Within ML-DFT-r2SCAN, RhBaPGe₂ in I4mm is found to have a cohesive energy with spin-orbit coupling of 4.35 eV/atom.